Surrogate-model predictions

compound, space group, system, method, remark, result
monoclinic HfO2, -, one Hf atom in place of a host O atom directly beside a single O interstitial, ML-predicted HSE06, shallow levels aren't counted, transition level above valence band (+4/+2) 2.53 eV
α-Al2O3, -, B occupying one Al site next to Ga substituting for Al, estimated HSE06, -, binding energy (positive if they attract) (between neutral defects) 0.12 eV
"Hf0.5Zr0.5O2 in hafnia's polar orthorhombic form, with Hf and Zr in alternate (001) planes", -, nearest-neighbour configuration of an extra K atom between lattice sites and C at a site normally held by O, ML-estimated HSE06, shallow levels aren't counted, +7/+5 level relative to the VBM 2.3 eV
4H-SiC, "P6_3mc, No. 186", vanadium atom occupying a Si lattice site neighboring a Ni interstitial, ML-estimated DFT-HSE06, -, binding energy (positive if they attract) (vanadium_Si(-1) + Ni_i(0) → vanadium_Si–Ni_i(-1)) 0.72 eV
2H-MoS2, P63/mmc, complex of an O_S substitution and Sr replacing a Mo atom, ML-HSE06, -, fixed-charge binding energy for O_S(0) + Sr_Mo(-2) → O_S–Sr_Mo(-2) 0.9 eV
C, Fd-3m, Be at a site normally held by C and substitutional Be on the C site side by side, surrogate HSE06, -, binding energy (positive if they attract) (Be_C(-2) + Be_C(-1) → Be_C–Be_C(-3)) -1.48 eV
wurtzite ZnO, -, Be_Zn-Cd_Zn pair, ML-predicted HSE06, -, pair binding energy at total charge 0 0.13 eV
diamond cubic Si, -, O on Si's site next to S on Si's site, ML-estimated HSE06, -, neutral binding energy 2.82 eV
GeO2, P42/mnm, "Co migration by the interstitial mechanism, rutile, charge +3", ML-predicted r2SCAN, -, migration barrier 2.13 eV
cubic Y2O3, -, nearest-neighbour pair of N occupying one O site and the Te_O substitutional defect, surrogate HSE06, -, binding energy in the neutral charge state 0.63 eV
wurtzite GaN, -, Fe in place of one Ga atom next to substitutional Ti on the Ga sublattice, surrogate HSE06, -, binding energy in the neutral charge state 0.82 eV
wurtzite AlN, -, Cl on N's site next to Sc on Al's site, estimated HSE06, -, binding energy associated with Cl_N(0) + Sc_Al(0) → Cl_N–Sc_Al(0) 0.51 eV
α-quartz SiO2, P3221, As on Si's site next to interstitial Cr, ML-estimated HSE06, shallow levels aren't counted, "0/-1 level, VBM-referenced 6.07 eV"
β-Ga2O3, C2/m, one C atom in place of a host Ga atom immediately neighbouring an interstitial Ga atom, estimated HSE06, -, binding energy evaluated at the host's own trapped hole's level 0.34 eV
"hafnon, HfSiO4", -, mobile interstitial Ar in the 0 charge state, ML-predicted HSE06, -, migration energy 0.18 eV
anatase TiO2, -, W substituting for Ti beside F substituting for O, estimated HSE06, shallow levels aren't counted, ε(+3/+2) referenced to the valence band edge 3.03 eV
tetragonal ZrO2, -, W on interstitial sites in the +6 charge state, ML-HSE06, -, long-range migration barrier 3.27 eV
"SiGe, ordered as zinc blende (the real alloy is random)", -, nearest-neighbour pair of a single P atom replacing Ge and a single Zn atom replacing Si, ML-HSE06, -, fixed-charge binding energy for P_Ge(+1) + Zn_Si(-2) → P_Ge–Zn_Si(-1) 1.17 eV
gallium(III) antimonide, -, "diffusion of interstitial vanadium, triply positive", surrogate r2SCAN meta-GGA, -, migration barrier 1.15 eV
hexagonal La2O3, -, Si at a site normally held by La with Si substituting for La as its nearest neighbour, ML-HSE06, -, binding energy with the Fermi level at mid-gap 0.33 eV
GaP, F-43m, "nitrogen migration by the vacancy mechanism, zinc-blende, on P's site, paired with a vacancy of P, charge -3", ML-estimated HSE06, -, kinetic barrier to long-range diffusion 2.82 eV
tetragonal SrTiO3, -, substitutional copper on the strontium sublattice paired with rhenium in place of one titanium atom, ML-HSE06, -, defect-pair binding energy for Cu_Sr(-1) + Re_Ti(+3) → Cu_Sr–Re_Ti(+2) 0.47 eV